Calculated results with some random noise added

{"formula": "Si (silicon)", "case": "(Te_Si + O_i) complex", "xc": "approximate HSE06 hybrid DFT", "binding energy (positive if they attract) (between neutral defects) [eV]": -0.07}
{"formula": "4H-silicon carbide", "case": "C-on-Si antisite defect next to a vanadium atom occupying a Si lattice site", "xc": "approximate HSE06 hybrid DFT", "binding energy (positive if they attract) (between neutral defects) [eV]": 0.17}
{"formula": "alpha-Al2O3", "sg": "R-3c", "case": "N on O's site next to a vacancy of Al", "xc": "approximate HSE06 hybrid DFT", "remark": "N_O–v_Al(+1) can rearrange into a lower defect; N_O–v_Al can rearrange into a lower defect; v_Al can rearrange into a lower defect", "binding energy (positive if they attract) (N_O(+1) + v_Al(0) → N_O–v_Al(+1)) [eV]": 5.13}
{"formula": "low quartz (silica)", "case": "(C_O + Ga_Si) complex", "xc": "approximate HSE06 hybrid DFT", "remark": "C_O–Ga_Si(-3) may not be converged; C_O–Ga_Si can rearrange into a lower defect", "binding energy (positive if they attract) (Fermi level at the conduction band's bottom) [eV]": -1.46}